Every entry in this file is a machine-learned estimate of what the listed functional would return, not a calculated or measured result. Some random noise has been added.

This section concerns a vacancy of O next to interstitial Ag in cubic Y2O3 (Ia-3), whose complex binding energy (isolated defects minus complex) for neutral pair from neutral constituents in estimated DFT-HSE06 is about 3.5 eV.
Modelling the In_Al–Nᵢ pair in corundum (Al₂O₃) with estimated DFT-HSE06, one finds that the association energy (positive means attraction) for neutral defects is about 1.26 eV.
Within the estimated DFT-HSE06 approximation, the association energy (neutral defects, positive means attraction) for a Si–H defect pair (Si_O–Hᵢ) in θ-aluminium oxide (C2/m) takes the value 2.77 eV.
Estimated DFT-HSE06 predicts the binding energy of the complex (positive means attraction) for neutral defects for Mn_Ga–Zn_i in zinc-blende gallium antimonide to be about 1.3 eV.
For the pair binding energy for neutral pair from neutral constituents (> 0 is attractive) of the complex formed by the silver interstitial and chromium substituting for gallium in monoclinic IGZO (P2/m, No. 10, an ordered alloy), estimated DFT-HSE06 yields 0.2 eV.
Note that the estimated DFT-HSE06 pairing energy (neutral defects, energy cost of separating the pair) for Si on the O site neighboring an interstitial Ru atom (Si_O–Ru_i) in tetragonal TiSrO3 is 3.37 eV.
For the vacancy–Te complex ($\mathrm{Vac_{O}}$–$\mathrm{Te_{O}}$) in cubic Y$_{2}$O$_{3}$, the estimated DFT-HSE06 association energy (> 0 is attractive) for neutral pair from neutral constituents is 0.8 eV.
For the E_b for neutral pair from neutral constituents (> 0 is attractive) of Cl on S's site next to interstitial Fe in 2H-MoS2 (P63/mmc), estimated DFT-HSE06 yields 0.5 eV.
Method: estimated DFT-HSE06; property: E_bind (positive if bound) for neutral defects; structure: Y on Ti's site next to Zn on Ti's site in rutile TiO2 (P42/mnm); value: -0.4 eV.
Estimated DFT-HSE06 binding energy (positive if they attract) (between neutral defects) for the V_O–Se_O pair in θ-aluminium oxide: 0.07 eV.
This section concerns a complex of a Cr interstitial and a substitutional Te impurity at the O site (Cr_i–Te_O) in monoclinic gallium oxide, whose pairing energy (neutral defects, positive if bound) in estimated DFT-HSE06 is -0.9 eV.
The estimated DFT-HSE06 functional places the E_bind (neutral pair from neutral constituents, positive if bound) for a sulfur vacancy defect complexed with a hafnium dopant on a tungsten site in tungstenite (tungsten disulphide) (P63/mmc, no. 194) at about 0.41 eV.
Within estimated DFT-HSE06, the neutral binding energy (referenced to the two isolated neutral defects, positive if pairing is favoured) for the first-neighbour pair formed by B on the Mo sublattice and substitutional Bi on the Se site in single-layer MoSe2 comes to 1.0 eV.
For a vacancy of Sb next to interstitial Cl in zinc-blende GaSb (F-43m), the binding energy (neutral pair from neutral constituents, positive if bound) at the estimated DFT-HSE06 level of theory is 3.5 eV.
Using estimated DFT-HSE06, we find that the binding energy Eb for neutral pair from neutral constituents (energy released on pairing) for a Na interstitial defect complexed with substitutional Si on the O site in anatase (TiO2) is about 0.6 eV.
Question: For Mo on W's site next to interstitial Ti in 2H-WSe2 (P63/mmc), what is the complex binding energy (isolated defects minus complex) for neutral pair from neutral constituents in estimated DFT-HSE06? Answer: 1.3 eV.
Q: What is the estimated DFT-HSE06 pair binding energy for neutral defects (positive = bound) for S replacing P complexed with In replacing Ga in GaP (gallium phosphide)? A: 0.9 eV.
Note on Ru on the Ce site paired with Ca on the Ce site in ceria (cerium dioxide): complex binding energy (neutral defects, energy released on pairing) with estimated DFT-HSE06 is about 0.8 eV.
